These calculated values have been blurred a little, so none is exact

When a single F interstitial next to interstitial C in 4H-SiC (P63mc) is calculated with approximate HSE06, the position of the -2/-3 level above the VBM is 3.29 eV.
We ran approximate HSE06 on the nearest-neighbour configuration of Fe at a site normally held by Ga and the H interstitial in β-Ga2O3 and found that its (+1/0) level measured from the valence band maximum is 2.53 eV.
When chlorine at an oxygen site in monoclinic ZrO2 (P21/c) is calculated with approximate HSE06 (remark: the host may rearrange around Cl_O(+3)), the E(+3/+1) − E_VBM is 0.51 eV.
When Si on the Al sublattice directly beside the Al monovacancy in alpha-Al2O3 (R-3c) is calculated with approximate HSE06 (remark: Si_Al–v_Al(+2) can rearrange into a lower defect; the host may rearrange around Si_Al–v_Al(+2); Si_Al–v_Al can rearrange into a lower defect), the transition level above valence band (+2/+1) is 0.23 eV.
We ran approximate HSE06 on Ca on Al's site next to Si on Al's site in wurtzite AlN (remark: at or just beyond a band edge in HSE06) and found that its 0/-2 level relative to the VBM is 6.35 eV.
We ran approximate HSE06 on Si on Hf's site next to Ti on Hf's site in HfO2 (Pca21) (remark: the host may rearrange around Si_Hf–Ti_Hf(+2)) and found that its energy of the +2/+1 transition above the valence band top is 0.58 eV.